Within ML-r2SCAN meta-GGA, Dy4TaAs3O16 (space group I41/amd, tetragonal) (absolute temperature 300 K) is found to have a median vg of heat-carrying phonons of 2.85 km/s. MgSi3Ge2 (space group P222, orthorhombic) (absolute temperature 300 K) was studied in ML-r2SCAN meta-GGA, where its median vg of heat-carrying phonons equals 3.22 km/s. Sr5Ru2O9Cl2 (space group P63/mmc, hexagonal) (absolute temperature 300 K) was studied in ML-r2SCAN meta-GGA, where its median vg of heat-carrying phonons equals 2.25 km/s. Within ML-r2SCAN meta-GGA, K2MgH4 (space group I4/mmm, tetragonal) (absolute temperature 300 K) is found to have a median vg of heat-carrying phonons of 3.19 km/s. Sr4CrGaO8 (space group C2/m, monoclinic) (absolute temperature 300 K) was studied in ML-r2SCAN+U, where its median vg of heat-carrying phonons equals 3.30 km/s. Within ML-r2SCAN meta-GGA, La3Ga5SiO14 (space group P321, trigonal) (absolute temperature 300 K) is found to have a median vg of heat-carrying phonons of 2.09 km/s. ZnMn2SnO6 (space group R3, rhombohedral) (absolute temperature 300 K) was studied in ML-r2SCAN+U, where its median vg of heat-carrying phonons equals 3.31 km/s. Within ML-r2SCAN meta-GGA, Ca3C2(SO3)6 (space group R-3c) (at 300 K) is found to have a median vg of heat-carrying phonons of 2.26 km/s. Mg4Zn3In16PtS32 (space group Cm, monoclinic) (absolute temperature 300 K) was studied in ML-r2SCAN+rVV10, where its median vg of heat-carrying phonons equals 2.33 km/s. Within ML-r2SCAN meta-GGA, RhNb3(VO4)6 (space group R3, rhombohedral) (absolute temperature 300 K) is found to have a median vg of heat-carrying phonons of 2.37 km/s. Within ML-r2SCAN+rVV10, Ba2ZnSe3 (space group Pnma) (at 300 K) is found to have a median vg of heat-carrying phonons of 1.78 km/s. Sr2AcSbO6 (space group P21/c, monoclinic) (absolute temperature 300 K) was studied in ML-r2SCAN meta-GGA, where its median vg of heat-carrying phonons equals 2.52 km/s.